Estimated by a model fitted to DFT

## wurtzite ZnO (P63mc), first-neighbour pair formed by one N atom in place of a host O atom and substitutional C on the Zn site
ML-predicted HSE06 results
binding energy (Fermi level at the conduction band's bottom): 2.06 eV

## wurtzite AlN (P63mc), nearest-neighbour pair of Cl on the N sublattice and a vacancy left by a missing Al atom
ML-predicted HSE06 results
charge-conserving binding energy for Cl_N(+2) + v_Al(-2) → Cl_N–v_Al(0): 4.38 eV